Na2LiGaF6 (R-3m) by ML-r2SCAN => phonon contribution to the Helmholtz free energy (T = 200 K) 36 meV/atom
CoSbSe4 (C2/m) by ML-r2SCAN+rVV10 => phonon contribution to the Helmholtz free energy (T = 200 K) 8 meV/atom
Nb2PS (Pmm2) by ML-r2SCAN+rVV10 => phonon contribution to the Helmholtz free energy (T = 200 K) 37 meV/atom
Ba2Zn2As2O (C2/m) by ML-r2SCAN => phonon contribution to the Helmholtz free energy (T = 200 K) -2 meV/atom
Sc3GeTe2 (Immm) by ML-r2SCAN => phonon contribution to the Helmholtz free energy (T = 200 K) 4 meV/atom
Dy3GaS6 (Cmc21) by ML-r2SCAN => phonon contribution to the Helmholtz free energy (T = 200 K) 16 meV/atom
Ba3Cu3Fe4O12 (I4/mcm) by ML-r2SCAN => phonon contribution to the Helmholtz free energy (T = 200 K) 42 meV/atom
Sr3Cu3Sc4O12 (I4/mcm) by ML-r2SCAN => phonon contribution to the Helmholtz free energy (T = 200 K) 46 meV/atom
Ca4Ga2Te2S5 (P4/mbm) by ML-r2SCAN+rVV10 => phonon contribution to the Helmholtz free energy (T = 200 K) 11 meV/atom
MgGa2C2 (P2/m) by ML-r2SCAN => phonon contribution to the Helmholtz free energy (T = 200 K) 56 meV/atom
RbMg2(BO3)Cl2 (R32) by ML-r2SCAN => phonon contribution to the Helmholtz free energy (T = 200 K) 52 meV/atom
cubic LaGaO3 by ML-r2SCAN => phonon contribution to the Helmholtz free energy (T = 200 K) 44 meV/atom
Rb6Be8O11 (P-1) by ML-r2SCAN => phonon contribution to the Helmholtz free energy (T = 200 K) 67 meV/atom
Ba3Cu3Y4O12 (I4/mcm) by ML-r2SCAN => phonon contribution to the Helmholtz free energy (T = 200 K) 37 meV/atom
Fr2SnCl6 (Fm-3m) by ML-r2SCAN+rVV10 => phonon contribution to the Helmholtz free energy (T = 200 K) -10 meV/atom
ordered ZnTe0.75S0.25 (P-43m) by ML-r2SCAN => phonon contribution to the Helmholtz free energy (T = 200 K) -3 meV/atom
K3RbNb7Si22 (P4/mnc) by ML-r2SCAN => phonon contribution to the Helmholtz free energy (T = 200 K) 33 meV/atom
Ba2CaAlN3 (P4/mmm) by ML-r2SCAN => phonon contribution to the Helmholtz free energy (T = 200 K) 32 meV/atom
Ba3Mn2AgC2O10 (Pmma) by ML-r2SCAN => phonon contribution to the Helmholtz free energy (T = 200 K) 56 meV/atom
CaAl2C2 (R3m) by ML-r2SCAN => phonon contribution to the Helmholtz free energy (T = 200 K) 71 meV/atom
Y2FeRuO7 (Imma) by ML-r2SCAN+U => phonon contribution to the Helmholtz free energy (T = 200 K) 54 meV/atom
Sr2Y3Lu8Sb3O24 (R32) by ML-r2SCAN => phonon contribution to the Helmholtz free energy (T = 200 K) 41 meV/atom
SrZnMnSe3 (Cmcm) by ML-r2SCAN => phonon contribution to the Helmholtz free energy (T = 200 K) -8 meV/atom
Co2(RuO4)F (P21/m) by ML-r2SCAN+U => phonon contribution to the Helmholtz free energy (T = 200 K) 56 meV/atom